Values estimated by a neural network for real and hypothetical materials

Na(110) on LiF(110) (rock salt structure) | ML-r2SCAN+rVV10 (remark: this method failed a lab check) | work of separation: 0.31 J/m2